Output of a DFT surrogate (not calculations)

amorphous Hf₀.₇Al₀.₃O₁.₁₃N₀.₄₈ on top of SiGe by ML-r2SCAN with hybrid band edges (remark: a learned potential made the glass; this method failed a lab check) → conduction band offset (Hf₀.₇Al₀.₃O₁.₁₃N₀.₄₈ relative to SiGe) 1.52 eV
amorphous Hf₀.₉Si₀.₁O₂ on top of 4H-SiC by ML-r2SCAN with hybrid band edges (remark: a learned potential made the glass; this method failed a lab check) → conduction band offset (Hf₀.₉Si₀.₁O₂ relative to 4H-SiC) 1.08 eV
amorphous Ti0.8La0.2O1.63N0.18 on InP by ML-r2SCAN with hybrid band edges (remark: a learned potential made the glass; this method failed a lab check) → conduction band offset (Ti₀.₈La₀.₂O₁.₆₃N₀.₁₈ relative to InP) 1.32 eV
amorphous Mg0.8Eu0.2O1.54Ta0.17 on GaN by ML-r2SCAN with hybrid band edges (remark: a learned potential made the glass; this method failed a lab check) → conduction band offset (Mg₀.₈Eu₀.₂O₁.₅₄Ta₀.₁₇ relative to GaN) 1.50 eV